Properties predicted by machine learning (not first-principles results):

formula & space group & theory & Young's modulus [GPa] \\
\hline
Ta2V4O9 & P3c1 & ML-r²SCAN & 209 \\